Values estimated by a neural network:

* Pd12Pt5Au (C2/m): ML-DFT (r2SCAN) resistivity times mean free path 8.0 ×10⁻¹⁶ Ω m²
* Ca3Y3Ga7Pt12 (Pm, No. 6): ML-DFT (r2SCAN) resistivity times mean free path 20.9 ×10⁻¹⁶ Ω m²
* Hf2TiIr3Zn3 (I4mm, No. 107): ML-DFT (r2SCAN) resistivity times mean free path 24.2 ×10⁻¹⁶ Ω m²
* ZrAg2 (I41/amd): ML-DFT (r2SCAN) resistivity times mean free path 20.5 ×10⁻¹⁶ Ω m²
* Pt6P (C2/c, No. 15): ML-DFT (r2SCAN) resistivity times mean free path 12.4 ×10⁻¹⁶ Ω m²
* Ba2YMgC (P4/mmm, No. 123): ML-DFT (r2SCAN) resistivity times mean free path 31.2 ×10⁻¹⁶ Ω m²
* Y6NiTa2 (P-62m, No. 189): ML-r²SCAN+rVV10 resistivity times mean free path 27.6 ×10⁻¹⁶ Ω m²
* ScMg5Pd2 (Immm, No. 71): ML-DFT (r2SCAN) resistivity times mean free path 12.9 ×10⁻¹⁶ Ω m²
* Sc2Ni2Ga (Cmmm, No. 65): ML-DFT (r2SCAN) resistivity times mean free path 12.7 ×10⁻¹⁶ Ω m²
* ZnIn6Ag8Pt3S18 (C2/c, No. 15): ML-DFT (r2SCAN) resistivity times mean free path 122 ×10⁻¹⁶ Ω m²
* Cr2MoGa (P4/mmm, No. 123): ML-DFT (r2SCAN) resistivity times mean free path 21.3 ×10⁻¹⁶ Ω m²
* Zn3RuCd2Ga3 (P-62m, No. 189): ML-DFT (r2SCAN) resistivity times mean free path 16.0 ×10⁻¹⁶ Ω m²
* Fe3NiP4 (Pm, No. 6): ML-DFT (r2SCAN) resistivity times mean free path 30.3 ×10⁻¹⁶ Ω m²
* ScLa6Al (P4/mmm, No. 123): ML-DFT (r2SCAN) resistivity times mean free path 20.8 ×10⁻¹⁶ Ω m²
* La9GeTe7S2 (C2/m, No. 12): ML-r²SCAN+rVV10 resistivity times mean free path 31.5 ×10⁻¹⁶ Ω m²
* TmRh2Ge2 (I4/mmm, No. 139): ML-DFT (r2SCAN) resistivity times mean free path 15.4 ×10⁻¹⁶ Ω m²
* Sc12Ni6Ge (P6322): ML-DFT (r2SCAN) resistivity times mean free path 30.6 ×10⁻¹⁶ Ω m²
* LaIn2S4 (Cmcm, No. 63): ML-DFT (r2SCAN) resistivity times mean free path 39.5 ×10⁻¹⁶ Ω m²
* Sr4FeGe8Pt6Rh (P-6m2, No. 187): ML-DFT (r2SCAN) resistivity times mean free path 25.8 ×10⁻¹⁶ Ω m²
* Hf3Cu4As4 (Immm, No. 71): ML-DFT (r2SCAN) resistivity times mean free path 18.8 ×10⁻¹⁶ Ω m²
* La3Y9Sb10As2 (P-3m1, No. 164): ML-r²SCAN+rVV10 resistivity times mean free path 94 ×10⁻¹⁶ Ω m²
* CuNi2SnGe3 (R-3m, No. 166): ML-DFT (r2SCAN) resistivity times mean free path 12.4 ×10⁻¹⁶ Ω m²
* YPd2Al (Fm-3m, No. 225): ML-DFT (r2SCAN) resistivity times mean free path 10.0 ×10⁻¹⁶ Ω m²
* La2Au2Sn (P42/mnm, No. 136): ML-DFT (r2SCAN) resistivity times mean free path 26.9 ×10⁻¹⁶ Ω m²
* YZrScPt (P4/mmm, No. 123): ML-DFT (r2SCAN) resistivity times mean free path 13.7 ×10⁻¹⁶ Ω m²
* La16Mn12Tl3InO48 (P-1, No. 2): ML-r²SCAN+U resistivity times mean free path 112 ×10⁻¹⁶ Ω m²
* Ti5Be4GeRh6 (P-4m2, No. 115): ML-DFT (r2SCAN) resistivity times mean free path 33.0 ×10⁻¹⁶ Ω m²
* Pd6Ga2B (Fm-3m, No. 225): ML-DFT (r2SCAN) resistivity times mean free path 15.5 ×10⁻¹⁶ Ω m²
* La2YCr2Si6W4C3 (R3, No. 146): ML-DFT (r2SCAN) resistivity times mean free path 41.9 ×10⁻¹⁶ Ω m²
* Cs3ZnF6 (P21/c, No. 14): ML-DFT (r2SCAN) resistivity times mean free path 112 ×10⁻¹⁶ Ω m²
* Ag3Au2Sn (R32, No. 155): ML-DFT (r2SCAN) resistivity times mean free path 13.0 ×10⁻¹⁶ Ω m²
* Zn4Sn2Bi5 (P2/m, No. 10): ML-r²SCAN+rVV10 resistivity times mean free path 15.6 ×10⁻¹⁶ Ω m²